README: all listed values are machine-learned estimates of what the stated method would give and should not be cited as calculations or measurements. Some random noise has been added.

This section concerns a Te–Se defect pair (Te_N–Se_N) in β-silicon nitride, whose E_b (isolated defects minus complex) for neutral pair from neutral constituents in ML-estimated HSE06 is 0.3 eV.
According to ML-estimated HSE06, the binding energy (positive if they attract) (between neutral defects) for a Sb substitutional on Te paired with a Cl substitutional on Te (SbTe–ClTe) in zinc telluride (ZnTe) equals 1.84 eV.
For reference, the ML-estimated HSE06 binding energy (positive if they attract) (between neutral defects) for the Cr–Hf complex (Crᵢ–Hfᵢ) in zincblende gallium arsenide is about 1.7 eV.
Entry for a pair made of an oxygen-on-carbon substitution and a bromine-on-carbon substitution in 4H-silicon carbide: ML-estimated HSE06 binding energy (positive if they attract) (between neutral defects) = 0.63 eV.
In the case of a pair made of substitutional Bi on the N site and substitutional Ta on the B site in zinc-blende BN, the binding energy (positive if they attract) (between neutral defects) from ML-estimated HSE06 is -1.3 eV.
